Every entry in this file is a machine-learned estimate of what the listed functional would return, not a calculated or measured result. Some random noise has been added.

As for Fe(110) bonded to BaO-terminated cubic perovskite-structured BaTiO3(001) with O at a coverage of 0.20 ML in between (remark: not checked against measurements), the relaxed separation energy per unit area with estimated r2SCAN comes out at 0.1 J/m².
[estimated r2SCAN] The relaxed work of separation (impurity left on the energetically preferred surface) for Sb(0001)/Fe2P-structured Pd2Si(11-21) with B at 2.8 atoms per nm² between film and substrate (remark: not checked against measurements) is 0.65 J/m².
The short answer is that the estimated r2SCAN interfacial work of separation for the Na(110)/ZrO2(210) (polar orthorhombic hafnia type) junction incorporating a sheet density of 6.9e14 P atoms per cm² (remark: not checked against measurements) is 1.1 J/m².
Q: What is the estimated HSE06 binding energy of the added interstitial for an extra Ag atom between lattice sites added to a vacancy decorated with three Zn on adjacent substitutional sites in Ge (remark: all defects neutral)? A: 2.99 eV.
For substitutional Ga located at the Si(110)/Pb (fcc) boundary (remark: an idealized interface), we find the estimated r2SCAN minimum segregation energy (interface minus semiconductor interior, at the most favourable site) to be about -0.5 eV.
Estimated r2SCAN predicts the interface segregation energy (lowest-energy interface site minus semiconductor bulk site) for a single Au interstitial located at the Si(001)/Sr boundary (remark: an idealized interface) to be -4.4 eV.
The table lists the estimated HSE06 binding energy (positive if they attract) (between neutral defects) for Si on O's site next to interstitial W in monoclinic HfO2 (P21/c) as about 2.8 eV.
This section concerns one Be atom in place of a host Si atom at the plane of contact between HfGe and Si(111) (remark: an idealized interface), whose segregation energy per dopant atom in estimated r2SCAN is -2.3 eV.
The estimated HSE06 prediction for the binding energy (energy released on pairing) for neutral pair from neutral constituents of gallium replacing zirconium neighboring sodium replacing zirconium in monoclinic ZrO2 (P2_1/c) is about -0.74 eV.
The table lists the estimated r2SCAN segregation energy (final minus initial energy as the dopant leaves the semiconductor interior for the best interface site) for an interstitial vanadium atom in the interfacial region of PdTe/Si(111) (remark: an idealized interface) as -1.3 eV.
Estimated r2SCAN puts the segregation energy per atom (most stable interface position minus a position inside the semiconductor) for substitutional Mg on the Ge site at the interface between Cu and Ge(001) (remark: an idealized interface) at -1.8 eV.
In the estimated HSE06 description of substitutional antimony neighboring a platinum interstitial in elemental silicon, the complex binding energy (isolated defects minus complex) for neutral defects is 0.4 eV.
The value we adopt for the estimated HSE06 binding energy for neutral pair from neutral constituents (energy released on pairing) of Sb on Ge's site next to Y on Ge's site in zinc-blende SiGe (F-43m, an ordered alloy) is 1.38 eV.
